Estimates, from a fitted model

For each compound: ML-estimated fundamental band gap [electronvolts]; ML-estimated volume per atom [Å³]; ML-estimated room-temperature thermal conductivity [W/m·K]; ML-estimated bulk modulus [GPa]
SrHf0.96Zr0.04F6, 9.4 15.59 1.9 45
Rb3GdBr6, 4.7 39.2 0.72 15
CdSb0.8Cl0.2, 0.76 28.5 1.1 44
Sb2Se2.76S0.24, 1.2 26.9 0.79 29
Rb2GeH6, 3.2 16.19 1.4 13
MnAs1.4Ta0.6F12 (I-42d, #122), 4.7 15.03 1.2 17
V0.3As1.7O3, 2.3 14.79 2.4 29
CaCdGeSe4, 2.3 26.3 0.8 38
GaCu0.8Pd0.2O2, 2.2 11.30 4.7 180
Cd0.92Mn0.08I2, 3.4 36.2 0.74 19
In0.01Mn0.99Al2O4 (Fd-3m, #227), 4.9 9.91 7.9 200
Ba5In4Te4Se7, 1.8 33.2 0.56 33
KSc2BiO5, 3.3 13.95 2.2 110
TcSn4H6S4, 1.7 17.94 1.3 22
Tl2Mn1.96Ba0.04O7, 1.6 11.15 3.3 210
DyV2PrO8 (I41/amd), 3.4 14.07 6.1 120